Estimates, from a fitted model

Columns: ML-estimated a-axis lattice constant [nm]; ML-estimated coefficient of linear thermal expansion [10⁻⁶/K]; ML-estimated Debye temperature θ_D [K]; ML-estimated thermal conductivity λ [W/m·K]; ML-estimated highest zone-centre phonon frequency [cm⁻¹]
NdRhP (I41md, tetragonal): 0.408 9.8 273 7.5 350
CoS1.76Se0.24 (Pa-3, cubic): 0.63 12.9 435 5.9 410
PbHf0.52Ti0.48Fe0.006O3 (P4mm, tetragonal): 0.396 5.9 296 1.79 756
SmZn2In (Fm-3m, cubic): 0.67 17.5 276 27.4 172
TiFe1.13Os0.2Sb (F-43m, cubic): 0.623 9.8 361 7.7 301
Ca2Fe17 (P63/mmc, hexagonal): 0.84 12.2 382 16.3 340
Yb0.94Fe4Sb6.035S6.035 (Im-3, cubic): 0.81 12.4 328 2.56 366
Rb2TeMo3O12 (P31c, trigonal): 0.74 19.7 260 1.12 997
MgCdC4Se4N4 (I-4, tetragonal): 1.16 17.7 172 1.89 2030
As2Au0.6CaPd1.4 (I4/mmm): 0.432 18.2 240 26.4 250
Gd2FeGe2N4 (I4/mmm, tetragonal): 0.598 11.0 381 4.18 712
MgSb2Sr2 (P-3m1): 0.68 15.3 227 1.21 233
CdTe0.93S0.07 (F-43m): 0.68 5.0 159 2.62 220
TbSnPd4 (P6/mmm, hexagonal): 0.66 13.2 245 15.3 232
ScRb6O6 (R-3c, rhombohedral): 0.89 25.2 218 0.99 618
Ba13O37Pt4Tb8Zn4 (I4/m, tetragonal): 0.93 11.4 351 1.61 681
Ce0.75Gd0.25C2 (I4/mmm): 0.414 10.7 311 14.0 1751
GdSn2Cu2 (I4/mmm, tetragonal): 0.432 15.5 250 28.6 231
RbCuFeF6 (Fd-3m, cubic): 1.03 16.2 294 1.76 612
KAg3Au4Se8 (R-3, rhombohedral): 0.91 19.8 139 0.389 226
MnPdO2 (R-3m, rhombohedral): 0.302 7.5 393 48.8 645
Nd3AlCoSe7 (P63, hexagonal): 1.01 11.5 234 0.89 326
ZnGa5O8 (Fd-3m, cubic): 0.82 7.6 552 8.5 743
CdPbS (P63/mmc): 0.422 16.5 142 4.49 259
ZnSnPt2 (P4/mmm, tetragonal): 0.481 14.3 211 31.3 189
LiGdH2S2O9 (P3221, trigonal): 0.71 16.1 390 2.06 1950
AlAu2Co (Fm-3m, cubic): 0.523 14.0 248 28.6 257
CsGa(CO)4 (I41/a, tetragonal): 1.02 18.4 248 2.06 2035
RbCs2Si17 (Fd-3m, cubic): 1.30 9.1 417 8.4 504
K2NdNaCl6 (Fm-3m, cubic): 1.04 31.7 208 0.96 273
Na2TiCl6 (P-3m1, trigonal): 0.75 31.1 208 1.06 364
KCdAs (P4/nmm): 0.454 24.4 222 2.35 183